# Output of a DFT surrogate (not simulated directly)

With ML-r2SCAN, we obtain for Sr$_6$LaBiTe$_3$O$_7$ (space group P$\bar{1}$) a phonon free energy at 50 K of 36.3 meV atom⁻¹.
With ML-r²SCAN+U, we obtain for Ca2CrO3(PO4) (space group Cm) a phonon free energy at 50 K of 78.8 meV atom⁻¹.